| crystal | space group | system | theory | remark | result |
|---|---|---|---|---|---|
| CoAl3Pd3 | Cmcm | - | ML-r²SCAN | - | E_form -0.67 eV atom⁻¹ |
| film of crystalline HfAlN2 on a-ZrO2 | - | - | ML-r²SCAN | a learned potential made the glass; this method failed a lab check | eWF 3.60 eV |
| melt-quenched amorphous Se0.52Si0.3Te0.18 | - | - | ML-r²SCAN+rVV10 | a learned potential made the glass | formation energy -0.28 eV atom⁻¹ |
| In0.3125Al0.6875As0.25P0.75/GaAs0.875P0.125 heterojunction grown on GaAs(110) | - | - | ML-HSE06+SOC | this method failed a lab check | conduction band lineup (GaAs0.875P0.125 measured from In0.3125Al0.6875As0.25P0.75) -0.03 eV |
| P-6m2 WC(10-10)/P2/c NiWO4(120) interface | - | - | ML-r²SCAN+rVV10 with HSE06 band edges | this method failed a lab check | Schottky barrier height for electrons 1.46 eV |
| melt-quenched amorphous Mg0.68Al0.26Si0.06O1.19 | - | - | ML-r²SCAN | a learned potential made the glass | predicted band gap (tail states included) 3.59 eV |
| Fm-3m LuS(100)/Fm-3m GeTe(100) interface | - | - | ML-r²SCAN+rVV10 with HSE06 band edges | this method failed a lab check | Schottky barrier height for electrons -0.01 eV |
| ScFeSb2 | Immm | Fe and Sb on each other's sites, charge: 0 | ML-r²SCAN | - | antisite pair formation energy (nearby sites) 2.82 eV |
| aluminum | P63/mmc | Os at infinite dilution | ML-r²SCAN | - | heat of solution with respect to the pure elemental solute -1.31 eV |
| Na3Ag3W2O6F6 | R-3 | S on F's site | ML-r²SCAN with HSE06 band edges | further charges may be stable | ε(0/1−) − Ev 1.56 eV |
| P63/mmc WSe2(0001)/F-43m ZnSe(110) stack | - | - | ML-r²SCAN+rVV10 with HSE06 band edges | - | valence band lineup (WSe2 measured from ZnSe) 1.07 eV |
| Mg6Ir | Cmcm | - | ML-r²SCAN | - | plasma energy 4.51 eV |
| In0.1875Al0.625Ga0.1875As/GaAs0.875P0.125 heterojunction grown on GaAs(001) | - | - | ML-HSE06+SOC | this method failed a lab check | conduction band lineup (GaAs0.875P0.125 measured from In0.1875Al0.625Ga0.1875As) -0.18 eV |
| Pb3CoNb2O9 | P-3m1 | - | ML-r²SCAN+U | - | E_form -2.13 eV atom⁻¹ |
| LiSrP3O9 | P-1 | one strontium and one lithium atom with their lattice sites swapped, charge: 0 | ML-r²SCAN | - | antisite pair formation energy (nearby sites) 1.59 eV |
| KC3O5N4H | P-1 | - | ML-r²SCAN+rVV10 | - | predicted energy gap 2.30 eV |